formula; functional; remark; density ρ [g/cm³]
amorphous 84.4PbO–15.6B2O3 (mol%); ML-r2SCAN+rVV10; a learned potential made the glass; 7.31